Estimates, from a fitted model

For each compound: ML-estimated melting point [kelvin]; ML-estimated volume modulus [GPa]; ML-estimated hardness [GPa]
PrTmO₃ 2439, 154, 7.5
K2InF5 1136, 29.9, 0.9
K₂Sb₃ 802, 17.1, 1.2
B₃W₂ 2836, 357, 29
Na₈Al₂O₇ 1378, 61, 3.6
SeF₄ 250, 10.8, 1.1
Fe₇SbSe₉ 1106, 34.8, 2.1
Ca₅SnN₄ 1600, 75, 5.2
Rb₁.₈Cs₀.₂TeBr₆ 964, 14.7, 0.73
Al₂SnC₂₀F₂₈ 421, 10.5, 1.9
Ho₂SnS₅ 1642, 84, 3.8
Ca₃P₄ 1490, 57, 4.6
CuI₂ (space group #156) 646, 18.6, 0.78
CaAl2O2 1713, 96, 6.8
GeSb 716, 40.8, 1.0
Mg₅In₃ (space group #193) 723, 41.4, 1.5
Pr₂Tl₂Fe₃Te₇ 1220, 31.3, 1.5
RbPrO₂ 1996, 75, 3.9
K2Si2Se7 785, 16.1, 1.0
Tm₂₆Rh₈In₉ (space group #127) 1386, 73, 3.7
Ru₀.₈₂Sb₀.₁₈ 1880, 236, 5.6
CsCaI₃ 925, 13.1, 0.52
Li₂ZnSi₃S₈ 1065, 34.8, 3.5
YbMg 958, 28.7, 0.71
TiCl5 294, 7.7, 0.9
EuZnSe₄Ge 1212, 38.3, 2.2
Cs₃W₂I₉ 906, 12.3, 0.8
Mg₀.₆₅Cu₀.₃₅O 1967, 144, 9
NbAu 1909, 186, 2.8
Mg₄AsIrS₃ 1624, 73, 4.0
Sr₂Al₂O₅ (space group #14) 1998, 106, 7.4
Mg₃Ni₄Ge₂P₂O₁₆ 1765, 140, 9